Output of a DFT surrogate (not first-principles results).

At the ML-DFT (r2SCAN) level, amorphous Y40Al40Si11Sc9 oxide (remark: a learned potential made the glass) shows an E_form of -3.43 eV per atom.